Crystal, Symmetry, System, Theory, Remark, Result
"In0.1875Al0.125Ga0.6875As–InxAl1−xP (x = 0.0625) heterointerface, pseudomorphic on GaP(001)", -, -, ML-HSE06 + spin-orbit coupling, this method failed a lab check, conduction band discontinuity ΔE_c (positive if higher in In0.0625Al0.9375P) -0.34 eV
Zr5Si3H, P63/mcm, "H migration by the vacancy mechanism, path: the easiest", ML-r²SCAN on a learned potential's paths, -, E_mig 1.35 eV
In2RbKFr4F12, No. 156, -, ML-HSE, -, high-frequency dielectric constant ε_∞ 2.20
Lu3O4I, No. 63, -, ML-r²SCAN, -, bulk modulus B 88 GPa
W(110) deposited on BaSO4(001) (baryte type), -, -, ML-r²SCAN+rVV10, this method failed a lab check, work of separation (WoS) 0.61 J m⁻²
In2Ba4Te2Se5 (310) surface, No. 127, from the bulk band edges, ML-HSE, -, VBM depth below vacuum 5.21 eV
InAgCe (10-10) surface, No. 189, -, ML-r²SCAN, -, O adsorption energy (r2SCAN) -2.97 eV
Hf6GeS2, No. 189, -, ML-r²SCAN, -, estimated band gap 0.00 eV
CoIn2Hf, No. 166, -, ML-r²SCAN, -, bulk modulus B 100 GPa
Ti3Nb on amorphous HfSiO4, -, -, ML-r²SCAN, a learned potential made the glass, work of separation W_sep without relaxation 3.11 J m⁻²
CdSbP, No. 5, O_P, ML-DD-RSH-CAM, further charges may be stable, transition level ε(+/0) measured from the VBM 0.65 eV
Mg2ZrSi, No. 119, -, ML-r²SCAN, -, bulk modulus B 78 GPa
"InxGa1−xAs (x = 0.25)–MgS1−xSex (x = 0.1875) heterointerface, pseudomorphic on GaAs(110)", -, -, ML-HSE06 + spin-orbit coupling, this method failed a lab check, conduction band discontinuity ΔE_c (positive if higher in MgS0.8125Se0.1875) 0.71 eV
Sc2La2Ca3Sr3N8, No. 15, -, ML-r²SCAN, -, high-frequency dielectric constant ε_∞ 6.36
ZnKCl3 (10-11) surface, No. 148, -, ML-r²SCAN, -, surface energy per unit area 0.17 J m⁻²
La4Al3Zn3Ga6Ag4, P1, -, ML-r²SCAN, -, modulus of elasticity in shear 42.4 GPa
RbCu(OH)4, C2/m, (100) surface, ML-r²SCAN+rVV10, -, VBM depth below vacuum 4.60 eV
GaSb, No. 186, Vac_Ga, ML-HSE, further charges may be stable, transition level ε(+/0) measured from the VBM 0.01 eV
C13H9ClN2O2Hf, No. 2, -, ML-r²SCAN+rVV10, -, E_form -0.33 eV atom⁻¹
amorphous As25In30Te45, -, -, ML-r²SCAN, a learned potential made the glass, static dielectric constant 22.5
Ga7BeLi15EuB8O32, No. 1, -, ML-r²SCAN, -, modulus of elasticity in shear 52 GPa
Fe(110) on ZrO2(101) (tetragonal zirconia structure), -, -, ML-r²SCAN+rVV10, this method failed a lab check, work of separation (WoS) 1.70 J m⁻²
amorphous As86Zr14 oxynitride with 74% N, -, -, ML-r²SCAN, a learned potential made the glass, static dielectric constant 15.1
Zr3GeO8(001) [I-42m] covered by Rb2S3(100) [Cmc21], -, -, ML-r²SCAN+rVV10 with HSE06 band edges, -, valence band discontinuity ΔE_v (positive if higher in Rb2S3) 2.85 eV